Values estimated by a neural network for known or invented materials (not calculations).

CaHg3Se4 in P-43m was studied in ML-DFT-HSE06, where its predicted E_gap equals 0.86 eV.
Within ML-DFT-r2SCAN, the (10-11) surface plane of NiSnSb2 in P-3m1, trigonal is found to have an E_vac − E_F of 4.47 eV.
LaBr (lanthanum monobromide) in Pm-3n, cubic was studied in ML-r2SCAN+rVV10 (remark: without LO-TO splitting), where its highest optical phonon frequency at Γ equals 135 1/cm.
Within ML-r2SCAN with HSE06's shift, amorphous boron titanium aluminum oxide (B0.59Ti0.29Al0.12O1.645) (remark: a learned potential made the glass; this method failed a lab check) is found to have a predicted E_Tauc of 4.43 eV.
Within ML-DFT-r2SCAN, a crystalline Y3Nb electrode on a-Al2O3, with 2 interfacial O atoms per nm² (remark: a learned potential made the glass; this method failed a lab check) is found to have an effective workfunction Φ_eff of 3.28 eV.
CrBr2·2H2O in C2/m, monoclinic was studied in ML-r2SCAN+U+rVV10, where its electron band mass equals 1.94 m0.
Within ML-DFT-r2SCAN, the PdSn/GaAs (110) contact is found to have a specific interfacial energy of 0.89 J/m².
BaPdS2 (110) covered by KZnF3 (110) was studied in ML-r2SCAN+rVV10 with HSE06 band edges, where its valence band lineup (KZnF3 measured from BaPdS2) equals -4.31 eV.
Within ML-DFT-r2SCAN, Sr10Ca2Ga2Cu4Ni3 in I4/mcm, tetragonal is found to have a heat of formation of -0.10 eV/atom.
Within ML-r2SCAN+rVV10, the (100) surface of Ca2YS4 in P2/m is found to have a surface energy per unit area of 0.57 J/m².
a-Si-Sr-O (cation ratio Si:Sr = 86:14) was studied in ML-r2SCAN+rVV10 (remark: a learned potential made the glass), where its Young's modulus E equals 63 GPa.
The (10-11) surface plane of Ca3LaInO6 in R-3c, rhombohedral (from the bulk band edges) was studied in ML-DFT-r2SCAN, where its ionization potential (IP) equals 4.63 eV.
The (110) surface plane of double perovskite Ba2CoWO6 (from the bulk band edges) was studied in ML-DFT-HSE06, where its ionization potential (IP) equals 6.44 eV.
The (011) surface plane of KPbCl3 in Cmcm, orthorhombic was studied in ML-r2SCAN+rVV10, where its surface energy per unit area equals 0.28 J/m².
Within ML-DFT-HSE06, Au on Cu's site in AgCuCdSiSe4 in I-4 (remark: further charges may be stable) is found to have a (+/0) donor level above the valence band of 0.61 eV.
Zr3Rh on amorphous SiO2 was studied in ML-DFT-r2SCAN (remark: a learned potential made the glass; this method failed a lab check), where its effective workfunction Φ_eff equals 3.61 eV.
The (001) surface plane of KHf21Te8H4 in P1, triclinic was studied in ML-DFT-r2SCAN, where its surface energy per unit area equals 0.19 J/m².
Within ML-r2SCAN+rVV10, C4HBr2NO2 in P21/c, monoclinic is found to have an electron band mass of 4.9 m0.
Within ML-r2SCAN with HSE06 band edges, Dy substituting for Na in NaPbB5O9 in P21/c, monoclinic (remark: further charges may be stable; 4f levels left out) is found to have a (+/0) donor level above the valence band of 4.78 eV.
Within ML-DFT-r2SCAN, O and Ti on each other's sites in TiSn7O16 in R-3 (charge: 0) is found to have an antisite pair formation energy (nearby sites) of 11.28 eV.
Within ML-DFT-r2SCAN, a-Si29.3Ta4.4O59.7N6.6 (remark: a learned potential made the glass) is found to have a ΔE_f of -2.68 eV/atom.
Within ML-r2SCAN+rVV10, a neutral Cs vacancy in Cs4Rb2In2BiAs3 in Fm-3, cubic (Cs-rich growth conditions) is found to have an E_form of 1.78 eV.
The (100) surface plane of Fe7Co24Sn in Pm-3m, cubic was studied in ML-RPBE, where its surface energy per unit area equals 1.98 J/m².
Ca2V8GaGe3Rh5 in R3, rhombohedral was studied in ML-DFT-r2SCAN, where its modulus of elasticity in shear equals 61 GPa.
Within ML-DFT-r2SCAN, the (101) surface plane of Na6Y3Al2InSe12 in P1, triclinic is found to have a surface energy per unit area of 0.41 J/m².
Within ML-r2SCAN with hybrid band edges, amorphous Si0.7Ba0.3O1.03N0.44 on GaN (remark: a learned potential made the glass; this method failed a lab check) is found to have a conduction-edge offset (Si0.7Ba0.3O1.03N0.44 relative to GaN) of 2.42 eV.
Ni-Ti-P-Hf metallic glass (27 at.% Ti, 20 at.% P and 12 at.% Hf, balance Ni) was studied in ML-DFT-r2SCAN (remark: a learned potential made the glass), where its mass density ρ_m equals 7.83 g/cm^3.
Zn8Cd7RhAu16 in Pm, monoclinic was studied in ML-r2SCAN, quasi-harmonic to first order, where its average linear CTE at room temperature (r2SCAN) equals 18.8 ppm/K.
Within ML-DFT-r2SCAN, a-Si27.9Al6.7La4.7O36.4N24.3 (remark: a learned potential made the glass) is found to have a ΔE_f of -2.24 eV/atom.
The (102) surface of Pd2IrPt in P4/mmm was studied in ML-RPBE, where its CO adsorption energy using the revised PBE functional of Hammer, Hansen and Nørskov equals -1.85 eV.
Ni-Zr-Ca metallic glass (22 at.% Zr and 14 at.% Ca, balance Ni) was studied in ML-DFT-r2SCAN (remark: a learned potential made the glass; the modulus is about 15% above a fully relaxed glass's), where its Young's modulus E equals 76 GPa.
Within ML-DFT-r2SCAN, the (102) surface plane of MgIr6PdPt4 in P4/mmm, tetragonal is found to have a surface energy per unit area of 2.12 J/m².